Estimates for ideal, clean interfaces

compound & functional & remark & ideal work of separation [J/m^2] \\
\hline
interface between Y(0001) and FeSi-structured RhSi(110) & estimated r²SCAN+rVV10 & this method has passed no lab check, and failed one on pairs that react & 3.48 \\
cubic Pb(111)/cubic Li(100) junction & estimated r²SCAN+rVV10 & - & 1.31 \\
interface between La(111) and BN(0001) (layered boron nitride type) & estimated r²SCAN+rVV10 & this method failed its lab check & 0.33 \\